These calculated values have been blurred a little, so none is exact.

This section concerns a (20-23) GB in ruthenium decorated with S in void 1, O in void 2 and another O in place of the tightly packed Ru atom, whose ΔE_seg per defect in approximate r²SCAN (Ansatz, on a learned potential's structure, mesh ang: 32) is about -1.9 eV.
For a system consisting of the (510) Σ13 coincidence-site-lattice boundary of copper with an interstitial sulfur atom in hole 1, the approximate DFT-r2SCAN ΔE_seg per defect is about -0.59 eV.
The entry for a Σ3(112) grain boundary in Mo with O in hole 2 records the approximate r²SCAN (VASP, on a learned potential's structure, coarse mesh) ΔE_seg per defect as about -1.65 eV.
This section concerns the cobalt Σ5(210) boundary with an interstitial sulfur impurity at site #1, whose ΔE_seg per defect in approximate r²SCAN (Ansatz, relaxing) is about -1.64 eV.
For a 4-fold supercell of the copper Σ3(111) grain boundary containing an open-site vacancy and a compressed-site vacancy, the ΔE_seg per defect expected from approximate r²SCAN (Ansatz, relaxing) is -0.16 eV.
Property: ΔE_seg per defect; system: the molybdenum Σ5(310) boundary with an interstitial carbon impurity at site #1; approximate r²SCAN (VASP, on a learned potential's structure, mesh ang: 32) value: -2.33 eV.
For W Σ3(112) with Si_W at the tight GB site (2× cell), the ΔE_seg per defect expected from approximate DFT-r2SCAN is about -0.06 eV.
Method: approximate DFT-r2SCAN; property: ΔE_seg per defect; structure: the second structural variant of the Σ9(114) boundary in cobalt with one fluorine atom in interstice 1 and another in interstice 3; value: -2.27 eV.
We consider the iridium Σ5(210) boundary with an interstitial sulfur impurity at site #1, for which the approximate r²SCAN (Ansatz, on a learned potential's structure, grain ang: 15, mesh ang: 45, relaxed ang: 10) ΔE_seg per defect is about -2.43 eV.
[approximate DFT-r2SCAN] The ΔE_seg per defect for the (134) Σ13 coincidence-site-lattice boundary of copper with an interstitial oxygen atom in hole 1 is -0.72 eV.
When a Σ3 twist (110) grain boundary in Mo with O in hole 1 is treated with approximate r²SCAN (Ansatz, on a learned potential's structure, grain ang: 14, mesh ang: 32, relaxed ang: 10), the ΔE_seg per defect is about -1.3 eV.
At the approximate LDA (VASP, on a learned potential's structure, mesh ang: 32) level, the ΔE_seg per defect for the N-decorated Ru (10-11) grain boundary (interstitial sites 2 and 3 occupied) is about -0.38 eV.
When a Σ5(210) GB in Mo with S substituted at the compressed site is treated with approximate r²SCAN (VASP, on a learned potential's structure, cutoff ev: 450, mesh ang: 32, semicore: True), the ΔE_seg per defect is -2.78 eV.
What does approximate r²SCAN (Ansatz, relaxing) give for the ΔE_seg per defect of a Σ19(331) copper grain boundary containing an interstitial silicon impurity at site 1? -0.2 eV.
In the case of Cu Σ11(332) GB + C_i (site 1, 2× supercell), the ΔE_seg per defect from approximate DFT-r2SCAN is about -1.02 eV.
